Estimated by a model fitted to DFT

ML-r2SCAN+rVV10 run on Pnma YScO3(100) on Pnma GdScO3(100) finished: work of separation per unit area = 3.26 J/m²
ML-r2SCAN+rVV10 run on TiSi₂(010) (Cmcm)/ScVO₄(101) (I4₁/amd) stack (remark: this method failed a lab check: work of separation) finished: work of separation per unit area = 1.86 J/m²
ML-r2SCAN+rVV10 run on SiS₂(100) (Ibam)/MgPdF₆(01-12) (R-3) stack finished: work of separation per unit area = 0.22 J/m²
ML-r2SCAN+rVV10 run on Pt₂Si(101) (I4/mmm)/TaSe₃(10-1) (P2₁/m) stack finished: work of separation per unit area = 0.71 J/m²
ML-r2SCAN+rVV10 run on PrMg(100) (Pm-3m)/MnIr(112) (P4/mmm) stack finished: work of separation per unit area = 3.42 J/m²
ML-r2SCAN+rVV10 run on Au(100) (Fm-3m)/MnIr(112) (P4/mmm) stack finished: work of separation per unit area = 3.25 J/m²
ML-r2SCAN+rVV10 run on HfMo₂(100) (Fd-3m)/NiGe(001) (Pnma) stack finished: work of separation per unit area = 4.58 J/m²
ML-r2SCAN+rVV10 run on Pm-3m YB6(110) on Fm-3m Cu(110) finished: work of separation per unit area = 2.71 J/m²
ML-r2SCAN+rVV10 run on TaS₂(0001) (P6₃/mmc)/TiGa₃(001) (I4/mmm) stack finished: work of separation per unit area = 1.85 J/m²
ML-r2SCAN+rVV10 run on WSi₂(101) (I4/mmm)/RbTbSe₂(10-14) (R-3m) stack (remark: this method failed a lab check: work of separation) finished: work of separation per unit area = 0.82 J/m²
ML-r2SCAN+rVV10 run on BiFeO₃(11-20) (R3c)/InSb(110) (F-43m) stack finished: work of separation per unit area = 0.75 J/m²
ML-r2SCAN+rVV10 run on Ni₃C(01-12) (R-3c)/Ru(10-11) (P6₃/mmc) stack finished: work of separation per unit area = 4.49 J/m²
ML-r2SCAN+rVV10 run on In(101) (I4/mmm)/NbSi₂(0001) (P6₂22) stack finished: work of separation per unit area = 1.82 J/m²
ML-r2SCAN+rVV10 run on P21/m Pt6Si5(001) on P63/mmc Dy(0001) finished: work of separation per unit area = 4.16 J/m²
ML-r2SCAN+rVV10 run on Nb₅Se₄(110) (I4/m)/Rh₂P(111) (Fm-3m) stack finished: work of separation per unit area = 1.68 J/m²
ML-r2SCAN+rVV10 run on ScAl₃(110) (Pm-3m)/Th(110) (Fm-3m) stack finished: work of separation per unit area = 2.43 J/m²
ML-r2SCAN+rVV10 run on Hf₃Al₃C₅(0001) (P6₃/mmc)/InF₃(01-12) (R-3c) stack (remark: this method failed a lab check: work of separation) finished: work of separation per unit area = 3.08 J/m²
ML-r2SCAN+rVV10 run on Sb₂Se₃(100) (Pnma)/ZrOS(110) (P2₁3) stack finished: work of separation per unit area = 0.4 J/m²
ML-r2SCAN+rVV10 run on V₂AlC(0001) (P6₃/mmc)/MoO₂(010) (P2₁/c) stack finished: work of separation per unit area = 4.63 J/m²
ML-r2SCAN+rVV10 run on In(001) (I4/mmm)/MoP₂(111) (Cmc2₁) stack finished: work of separation per unit area = 1.58 J/m²
ML-r2SCAN+rVV10 run on Fm-3m ZrB12(100) on I4/mmm In(001) finished: work of separation per unit area = 2.03 J/m²
ML-r2SCAN+rVV10 run on LaMg(100) (Pm-3m)/PrCd(110) (Pm-3m) stack finished: work of separation per unit area = 1.63 J/m²
ML-r2SCAN+rVV10 run on Ni₃Si(111) (Pm-3m)/Al₂O₃(0001) (R-3c) stack (remark: this method failed a lab check: work of separation) finished: work of separation per unit area = 1.31 J/m²
ML-r2SCAN+rVV10 run on TaN(10−11) (ε-TaN type)/Ir(001) interface (remark: this method has passed no lab check, and failed one on pairs that react) finished: interface separation energy = 4.35 J/m²
ML-r2SCAN+rVV10 run on P6/mmm VB2(10-12) on I-42d CuBSe2(110) (remark: this method failed a lab check: work of separation) finished: work of separation per unit area = 2.01 J/m²
ML-r2SCAN+rVV10 run on GaGeTe(0001) (R-3m)/ScVO₄(100) (I4₁/amd) stack finished: work of separation per unit area = 0.32 J/m²
ML-r2SCAN+rVV10 run on ZrGe₂(010) (Cmcm)/Zr₅Al₃C(10-10) (P6₃/mcm) stack finished: work of separation per unit area = 3.35 J/m²
ML-r2SCAN+rVV10 run on TiSe(10-10) (P6₃/mmc)/Ag₂SiS₃(001) (P2₁/c) stack (remark: this method failed a lab check: work of separation) finished: work of separation per unit area = 0.63 J/m²
ML-r2SCAN+rVV10 run on TaAs(001) (I4₁md)/BaTiF₆(10-10) (R-3m) stack (remark: this method failed a lab check: work of separation) finished: work of separation per unit area = 0.77 J/m²
ML-r2SCAN+rVV10 run on Bi(0001) (R-3m)/OsP₂(001) (Pnnm) stack (remark: this method failed a lab check: work of separation) finished: work of separation per unit area = 1.05 J/m²
ML-r2SCAN+rVV10 run on ThTe(110) (Pm-3m)/SiTe₂(01-11) (P-3m1) stack finished: work of separation per unit area = 1.7 J/m²
ML-r2SCAN+rVV10 run on ZnS(0001)A (P6₃mc) [4H polytype]/GeSe(100) (Pnma) stack finished: work of separation per unit area = 0.27 J/m²